Surrogate-model predictions

Within surrogate HSE06, Li at a site normally held by Ga immediately neighbouring Ag occupying one Ga site in wurtzite GaN is found to have a binding energy at E_F = the valence band's top of 0.94 eV.
An extra Mn atom between lattice sites adjacent to the Ga_B substitutional defect in zinc-blende BN was studied in ML-predicted HSE06, where its energy lowering upon pairing, Ga_B(0) + Mn_i(+1) → Ga_B–Mn_i(+1) equals 0.41 eV.
Within ML-HSE06, substitutional In on the Si sublattice paired with Pd at a Si site in silicon is found to have a binding energy (Fermi level at the valence band's top) of 1.26 eV.
A complex of Na on the Hf sublattice and a single Sr atom replacing Hf at nearest-neighbour separation in m-HfO2 was studied in ML-estimated HSE06, where its energy gain upon Na_Hf(-1) + Sr_Hf(0) → Na_Hf–Sr_Hf(-1) equals 1.51 eV.
Ti in place of one Al atom beside a Mo atom occupying an Al site in wurtzite AlN in P63mc was studied in ML-estimated HSE06 (remark: shallow levels aren't counted), where its (+2/+1) level measured from the valence band maximum equals 2.66 eV.
Within estimated HSE06, the As_In-Ga_i pair in crystalline InGaZnO4, with Ga and Zn ordered in rows (remark: shallow levels aren't counted) is found to have a +5/+3 level, VBM-referenced of 1.14 eV.
Within ML-predicted HSE06, Al on Cu's site next to a vacancy of O in Cu2O in Pn-3m is found to have a binding energy evaluated at the valence band's top of -0.35 eV.
Within ML-estimated r2SCAN, vacancy-mediated Li diffusion in TaN in P-6m2 (WC-type, on Ta's site, paired with a vacancy of Ta) is found to have a migration barrier of 2.95 eV.
A nearest-neighbor pair of an O interstitial and an extra, interstitial K atom in α-quartz SiO2 was studied in estimated HSE06 (remark: shallow levels aren't counted), where its transition level above valence band (0/-1) equals 3.25 eV.
The Al_Si-V_Si pair in CoSi2 in Fm-3m (fluorite-type) was studied in ML-r2SCAN, where its long-range migration barrier equals 2.21 eV.
Within ML-predicted HSE06, a Hf_O substitution paired with interstitial Cl in zircon-type HfSiO4 (remark: shallow levels aren't counted) is found to have a (-2/-3) level measured from the valence band maximum of 6.48 eV.
The Ba_Zr-Ca_Zr complex in monoclinic ZrO2 in P21/c was studied in ML-predicted HSE06, where its binding energy associated with Ba_Zr(0) + Ca_Zr(-2) → Ba_Zr–Ca_Zr(-2) equals 0.92 eV.
Within estimated HSE06, the nearest-neighbour pair of the Li-on-Zr substitution and one Al atom in place of a host Hf atom in Hf0.5Zr0.5O2 in hafnia's polar orthorhombic form, with Hf and Zr in alternate (001) planes (remark: shallow levels aren't counted) is found to have a CBM-referenced depth of ε(-1/-2) of 4.13 eV.
Mn_i in charge state +1 in ZnSe (zinc-blende) was studied in surrogate r2SCAN, where its migration barrier equals 0.48 eV.
Within surrogate HSE06, Al on In's site next to P on In's site in zinc-blende InP in F-43m (remark: shallow levels aren't counted) is found to have a +2/+1 thermodynamic level (from VBM) of 0.92 eV.
Within ML-estimated HSE06, the interstitial S atom, q = -2 in C in Fd-3m (diamond-cubic) is found to have a migration energy of 3.89 eV.